ML estimates for possibly hypothetical materials (not first-principles results):

[ML-r²SCAN+rVV10] Ta2GaC(0001)/TaSi2(0001) interface: contact potential = 0.83 eV
[ML-r²SCAN+U] NiO32Te8Ti7 [Fmm2]: largest atomic moment = 1.73 μB